{"formula": "Ba2CuMoO6", "sg": "P63cm", "xc": "ML-r²SCAN+U", "m_h* [m₀]": 6.5}
{"formula": "iron-nickel-phosphorus glass (55 at.% Fe, 28 at.% Ni and 17 at.% P)", "xc": "ML-r2SCAN", "remark": "a learned potential made the glass", "mass density [g/cm^3]": 7.54}
{"formula": "rhombohedral OsCd3Na3O8", "sg": "R-3m", "xc": "ML-r2SCAN", "E_f [eV/atom]": -1.38}
{"formula": "Zr", "sg": "P6/mmm", "case": "dilute Co solute", "xc": "ML-r2SCAN", "enthalpy of dissolution of the solute from its elemental form [eV]": 0.89}
{"formula": "cubic Zr6Si5Ni3Sb4Ru10 (110) surface", "sg": "P2_13", "case": "from the bulk band edges", "xc": "ML-r2SCAN", "ionization potential (IP) [eV]": 4.34}
{"formula": "ML BiOBr contacted by CuZn(110)", "xc": "ML-r²SCAN+rVV10 with HSE06 band edges", "remark": "this method failed a lab check", "Schottky barrier height for electrons [eV]": -0.25}
{"formula": "amorphous Ge56Ti22Si14Al8 oxide", "xc": "ML-r²SCAN+rVV10", "remark": "a learned potential made the glass", "energy of formation [eV/atom]": -2.32}
{"formula": "GaAs0.25P0.75/AlP heterojunction grown on GaAs(001)", "xc": "ML-HSE06 with spin–orbit coupling", "remark": "this method failed a lab check", "valence band offset (first layer relative to the second layer) [eV]": 0.71}